Estimated by a model fitted to DFT

4H-SiC, Se on Si's site next to interstitial O
functional: ML-HSE06
complex binding energy for total charge -2: 0.86 eV

β-Ga2O3, complex of the F interstitial and the O interstitial at nearest-neighbour separation
functional: estimated HSE06
association energy for F_i(-1) + O_i(0) → F_i–O_i(-1): 0.53 eV

polar orthorhombic HfO2, W_Hf-V_Hf complex
functional: estimated HSE06
neutral-state association energy: 4.12 eV

beta-Si3N4, complex of a Sn atom occupying a Si site and a vacant Si site
functional: surrogate HSE06
binding energy (positive if they attract) (Sn_Si(0) + v_Si(-2) → Sn_Si–v_Si(-2)): 0.75 eV

GaSb-I, one Lu atom in place of a host Ga atom as a nearest neighbour of Mg substituting for Ga
functional: ML-HSE06
binding energy (positive if they attract) (between neutral defects): 0 eV

zinc-blende GaAs, Ba at a Ga site paired with Zn on the Ga site
functional: ML-predicted HSE06
complex binding energy for total charge -1: 0.2 eV

silicon, O interstitial and the Fe_i defect on neighbouring sites
functional: estimated HSE06
binding energy (positive if they attract) (between neutral defects): 0.43 eV

rhombohedral LaAlO3, Al_O-La_Al complex
functional: ML-HSE06
binding energy (positive if they attract) (Al_O(+5) + La_Al(+1) → Al_O–La_Al(+6)): 1.04 eV

α-quartz GeO2, P_Ge-S_O complex
functional: ML-predicted HSE06
binding energy with the Fermi level at the conduction band's bottom: 1.05 eV

sphalerite-type CdTe, Ni substituting for Cd and one As atom in place of a host Te atom side by side
functional: estimated HSE06
pair binding energy for a Fermi level at the conduction band's bottom: 0.08 eV

cubic BN, O at a site normally held by N and Na substituting for B side by side
functional: ML-predicted HSE06
neutral complex dissociation energy: 6.88 eV

bixbyite In2O3, S_O-Si_In pair
functional: ML-HSE06
binding energy (attraction positive) for S_O(+2) + Si_In(+1) → S_O–Si_In(+3): 0.49 eV

HfZrO4 [Pc], Be_Zr-N_i complex, an ordered alloy
functional: ML-estimated HSE06
binding energy, neutral complex from neutral partners: 4.47 eV

α-quartz SiO2, Zn on Si's site next to interstitial K
functional: estimated HSE06
binding energy (positive if they attract) (Zn_Si(-1) + K_i(+1) → Zn_Si–K_i(0)): 1.74 eV

anatase (TiO2), nearest-neighbor pair of interstitial nickel and niobium in place of one titanium atom
functional: ML-estimated HSE06
energy released by the reaction Nb_Ti(+1) + Ni_i(0) → Nb_Ti–Ni_i(+1): 0.03 eV

hexagonal La2O3, Nb on La's site next to Zn on La's site
functional: ML-HSE06
reaction energy gain for Nb_La(0) + Zn_La(-3) → Nb_La–Zn_La(-3): 0.5 eV